Estimated by a model fitted to DFT

According to ML-r2SCAN+rVV10, a TiAl(101)/molybdenum disilicide-type WSi2(101) stack (remark: this method has passed no lab check, and failed one on pairs that react) has a work of separation of 3.45 J/m².

At the ML-r2SCAN+rVV10 level, tetragonal GeO2(110) covered by cubic BaSnO3(100) shows a work of separation of 1.21 J/m².

According to ML-r2SCAN+rVV10, orthorhombic LaScO3(111) covered by orthorhombic CaCl2(110) has a work of separation of 0.9 J/m².

According to ML-r2SCAN+rVV10, a TiAl(101)/Li-terminated γ-LiAlO2-type LiAlO2(101) stack (remark: this method failed a lab check: a work of adhesion's change between two substrates) has a work of separation of 1.14 J/m².

At the ML-r2SCAN+rVV10 level, orthorhombic Ag2SeO4(011) covered by tetragonal V3B2(100) (remark: this method failed a lab check: work of separation) shows a work of separation of 4.11 J/m².

At the ML-r2SCAN+rVV10 level, a Zr(0001)/rock salt-type NaCl(001) stack (remark: this method failed a lab check: a work of adhesion's change between two substrates) shows a work of separation of 0.64 J/m².

According to ML-r2SCAN+rVV10, orthorhombic Cu2GeTe3(010) covered by fcc Pb(100) has a work of separation of 0.5 J/m².

At the ML-r2SCAN+rVV10 level, cubic V3Si(100) covered by bcc Nb(110) shows a work of separation of 4.41 J/m².

According to ML-r2SCAN+rVV10, rock-salt MgO(100) covered by fcc Pd(110) (remark: this method failed a lab check: work of separation) has a work of separation of 1.14 J/m².

According to ML-r2SCAN+rVV10, cation-ordered rock-salt Li3NbO4(100) covered by B2 VTc(100) (remark: this method failed a lab check: work of separation) has a work of separation of 3.26 J/m².

At the ML-r2SCAN+rVV10 level, P4132 Nb3Al2C(100) on Cmcm CaSO4(010) (remark: this method failed a lab check: work of separation) shows a work of separation of 1.08 J/m².

According to ML-r2SCAN+rVV10, hexagonal Mo2GaC(0001) covered by cubic LaSe(100) has a work of separation of 2.24 J/m².

At the ML-r2SCAN+rVV10 level, P4/mbm KAlF4(001) on I-42d SiO2(001) shows a work of separation of 1.34 J/m².

At the ML-r2SCAN+rVV10 level, tetragonal Hf5Te4(110) covered by rock-salt ThSe(100) shows a work of separation of 0.9 J/m².

At the ML-r2SCAN+rVV10 level, a Li(110)/fluorite-type CeO2(110) stack (remark: this method failed a lab check: a work of adhesion's change between two substrates) shows a work of separation of 2.32 J/m².

At the ML-r2SCAN+rVV10 level, Im-3m Na(110) on Immm CsS(011) (remark: this method failed a lab check: work of separation) shows a work of separation of 0.23 J/m².